Estimates for ideal, clean interfaces

formula & method & remark & work of separation [J/m²] \\
\hline
cubic LaPd$_{3}$(110)/cubic SrS(100) & surrogate r2SCAN+rVV10 & this method failed a lab check: work of separation & 1.22 \\
hexagonal CdSe(11$\bar{2}$0)/cubic GaSb(110) & surrogate r2SCAN+rVV10 & - & 0.48 \\
cubic Fe(111)/antifluorite Na$_{2}$O(111) & surrogate r2SCAN+rVV10 & this method failed a lab check: work of separation & 2.05 \\
hexagonal WN(0001)/cubic MgPd(111) & surrogate r2SCAN+rVV10 & - & 3.87 \\
P63/mcm Zr5Al3C(10-10) on Pm-3m ScPt3(110) & surrogate r2SCAN+rVV10 & - & 4.84 \\
cubic CoAl(100)/orthorhombic GaO$_{2}$H(100) & surrogate r2SCAN+rVV10 & this method failed a lab check: work of separation & 1.44 \\
C15 HfMo$_{2}$(110)/fcc Pd(110) & surrogate r2SCAN+rVV10 & - & 5.46 \\
R-3 ZnSnF6(01-12) on Fm-3m ZrO2(110) & surrogate r2SCAN+rVV10 & - & 0.87 \\
cubic V$_{3}$Si(100)/hexagonal NiSb(0001) & surrogate r2SCAN+rVV10 & - & 4.23 \\
tetragonal WSi$_{2}$(101)/rhombohedral CuFeO$_{2}$(01$\bar{1}$2) & surrogate r2SCAN+rVV10 & this method failed a lab check: work of separation & 1.89 \\
scheelite CaWO$_{4}$(112)/rhombohedral CuAlO$_{2}$(01$\bar{1}$2) & surrogate r2SCAN+rVV10 & - & 0.78 \\
tetragonal MnPd(110)/tetragonal LaOF(101) & surrogate r2SCAN+rVV10 & this method failed a lab check: work of separation & 1.23 \\
columbite CaNb$_{2}$O$_{6}$(100)/spinel Mg$_{2}$GeO$_{4}$(111) & surrogate r2SCAN+rVV10 & - & 2.42 \\
cubic YIr$_{2}$(111)/cubic HfO$_{2}$(111) & surrogate r2SCAN+rVV10 & this method failed a lab check: work of separation & 1.89 \\
cubic V$_{3}$Sn(110)/bcc Na(110) & surrogate r2SCAN+rVV10 & - & 1.22 \\
orthorhombic Sr$_{2}$Si(100)/rhombohedral Ga$_{2}$O$_{3}$(01$\bar{1}$2) & surrogate r2SCAN+rVV10 & - & 1.82 \\